Wherever a method is named below, the value is a machine-learned estimate of what it would give, not a calculation or measurement. Some random noise has been added.

The entry for a vacancy with four Mg on neighbouring lattice sites in Si-I after capturing Fe at an interstitial site records the estimated HSE incremental binding energy (separate cluster and interstitial minus the combined complex, all neutral) as 2.3 eV.
This section concerns O on Ge's site next to interstitial Nb in diamond-cubic Ge (Fd-3m), whose pair binding energy for neutral pair from neutral constituents (positive if bound) in estimated HSE is about 2.8 eV.
With estimated HSE, the overall binding energy for a complex of one vacancy and one S and three Ga on adjoining lattice sites in diamond cubic elemental silicon (Fd3̄m) (remark: all defects neutral) is about 6.5 eV.
Result for a single N2Se2V defect in α-Ge, estimated HSE level, total binding energy (fully separated minus clustered, neutral charge states throughout): about 8.5 eV.
Within estimated HSE, the incremental binding energy (separate cluster and interstitial minus the combined complex, all neutral) for diamond-cubic Ge containing an interstitial Au atom attached to the vacancy-dopant cluster ZnV comes to 4.4 eV.
The stepwise interstitial binding energy for diamond-cubic Ge (Fd-3m) containing interstitial Mo attached to the vacancy-centred P2V cluster (remark: all defects neutral), according to estimated HSE, is 3.65 eV.
Using estimated HSE, we find that the interstitial trapping energy (energy before capture minus energy after, neutral charge states throughout) for the defect in Si (silicon) made by adding interstitial Pd to a monovacancy with one Sn substituted in its first shell is 2.85 eV.
The estimated HSE complex binding energy (> 0 is attractive) for neutral defects for a Li–S defect pair (Li_i–S_Si) in zinc-blende SiGe (F-43m, ordered alloy structure) is 0.3 eV.
